# ML estimates (not calculations)

HoYSe3(001) [Pnma, #62], from the bulk band edges by ML-HSE (remark: 4f levels left out) -> E_vac − E_VBM 5.6 eV
BiPdMo2O8 [P-1], (001) surface, from the bulk band edges by ML-HSE -> E_vac − E_VBM 6.0 eV
Ra5SrO6(131) [C2/m, #12], from the bulk band edges by ML-r²SCAN -> E_vac − E_VBM 3.1 eV
NaH2VO4(001) [Fdd2, #43], from the bulk band edges by ML-HSE -> E_vac − E_VBM 8.5 eV